Machine-learning estimates, not calculations

## SiC [F-43m], Mn migration by the vacancy mechanism, 3C, on C's site, paired with a vacancy of C, charge +2
ML-estimated hybrid DFT (HSE06) results
migration barrier: 5.66 eV